Machine-learning estimates, not calculations

Within estimated HSE, antimony replacing lanthanum complexed with sodium replacing aluminum in rhombohedral perovskite lanthanum aluminum oxide is found to have an Eb (> 0 is attractive) for Na_Al^1- + Sb_La^2+ -> (Na_Al-Sb_La)^1+ of 1.04 eV.

Au on Si's site next to interstitial N in diamond cubic Si (Fd-3m) was studied in ML-predicted HSE, where its Eb (> 0 is attractive) for Au_Si^0 + N_i^0 -> (Au_Si-N_i)^0 equals 1.46 eV.

Within ML-HSE, As on C's site next to Mg on C's site in 4H-SiC (P63mc) is found to have an Eb (> 0 is attractive) for As_C^1+ + Mg_C^2+ -> (As_C-Mg_C)^3+ of -0.3 eV.

Within ML-HSE, tellurium replacing phosphorus complexed with silicon replacing indium in indium(III) phosphide (InP) is found to have an Eb (> 0 is attractive) for Fermi energy at mid-gap of -0.44 eV.

Within ML-predicted HSE, silicon replacing germanium complexed with beryllium replacing germanium in hexagonal germanium oxide is found to have an Eb (> 0 is attractive) for Fermi level at the host's own trapped hole's level of 0.45 eV.

B on Hf's site next to Mn on Zr's site in HfZrO4 (Pc) (an ordered alloy) was studied in surrogate HSE, where its Eb (> 0 is attractive) for B_Hf^0 + Mn_Zr^1+ -> (B_Hf-Mn_Zr)^1+ equals 0.88 eV.

Be on Al's site next to Sb on Al's site in alpha-Al2O3 (R-3c) was studied in ML-estimated HSE, where its Eb (> 0 is attractive) for neutral pair from neutral constituents equals 4.15 eV.

Within ML-predicted HSE, interstitial Be next to interstitial Cu in α-quartz SiO2 (P3221) is found to have an Eb (> 0 is attractive) for Fermi energy at mid-gap of 0.03 eV.